Estimates, from a fitted model

For each compound: ML-estimated band gap [electron volts]; ML-estimated static dielectric constant; ML-estimated bulk modulus B [GPa]
ZnAlNa3K4P4 | 1.76, 10.8, 28.8
BaRu0.97Rh0.03O3 | 0.27, 45.8, 125
InP0.98Sb0.02 (F-43m) | 1.31, 12.8, 68
SrBi1.2La0.8O4 | 2.90, 40.8, 70
Al3Ga0.95Bi0.05O6 | 6.51, 11.2, 206
Ba3Lu6ZrSe14 | 1.75, 16.9, 56
Zn3Rb2Te4 | 2.59, 10.2, 23.2
Zn2LiCl5 (I4/mcm) | 6.00, 6.3, 18.2
Fe3HoB4O12 | 2.57, 14.4, 178
Tl0.05CdSnCu1.95Te4 | 0.75, 14.0, 47.0
Ge0.8Sn0.2S2 | 3.14, 8.4, 20.5
Sr3N0.92O0.06Sb0.8Ta0.2 | 0.92, 24.0, 51
Cu0.69Na0.06Ag0.2GaTe2 | 1.17, 12.5, 45.5
BiK3Sb2S8 | 1.68, 17.3, 19.9
K2Mg3Sn1.98Ge0.02S8 | 2.77, 8.9, 28.0
In6KSbSe11 | 1.70, 17.7, 27.0
VKTe2O7 | 2.81, 21.0, 35.3
LiKB12H12 | 6.47, 4.71, 17.8
ZnO0.5S0.5 | 2.97, 8.9, 102
Y3BS6 | 2.55, 14.2, 77
Co4Ru0.2Nb1.8O9 (P-3c1) | 2.15, 18.9, 161
LaHSe | 2.16, 17.1, 73
CuIn0.35Al0.65Te2 | 1.59, 10.5, 48.9
Ba2NiSO6 | 3.94, 10.8, 79